Estimates for ideal, clean interfaces

Ru₂Si(100) covered by Ru₅Si₃(110) by ML-predicted r2SCAN+rVV10 -> separation work 5 J/m²
La(001) on Ta2O5(100) (B-type pentoxide structure) by ML-predicted r2SCAN+rVV10 (remark: this method failed a lab check: a work of adhesion's change between two substrates) -> ideal work of separation (W_sep) 1.9 J/m²
NiSb(101̄1) covered by YH₂(110) by ML-predicted r2SCAN+rVV10 -> separation work 2.3 J/m²
Cmcm ZrGe2(001) on P63/mmc V2GaC(0001) by ML-predicted r2SCAN+rVV10 -> separation work 3.9 J/m²
I4/mmm CsAuCl3(112) on Fm-3m Cs2TeCl6(110) by ML-predicted r2SCAN+rVV10 -> separation work 0.2 J/m²
Nb₃B₄(001) covered by Fe₃C(010) by ML-predicted r2SCAN+rVV10 -> separation work 4.3 J/m²
MgO(100) covered by RbDyO₂(0001) by ML-predicted r2SCAN+rVV10 -> separation work 0.2 J/m²
La(111) on Ti2N(110) (anti-rutile structure) by ML-predicted r2SCAN+rVV10 (remark: this method has passed no lab check, and failed one on pairs that react) -> ideal work of separation (W_sep) 2.5 J/m²
PbF₂(111) covered by TiRe(100) by ML-predicted r2SCAN+rVV10 (remark: this method failed a lab check: work of separation) -> separation work 2 J/m²
Fm-3m ZrN(100) on P63/mmc PtSn(10-11) by ML-predicted r2SCAN+rVV10 -> separation work 2.5 J/m²
AuSn(101̄0) covered by Mo(111) by ML-predicted r2SCAN+rVV10 -> separation work 3 J/m²
SrGa₄O₇(110) covered by CaAgAs(101̄0) by ML-predicted r2SCAN+rVV10 -> separation work 1.4 J/m²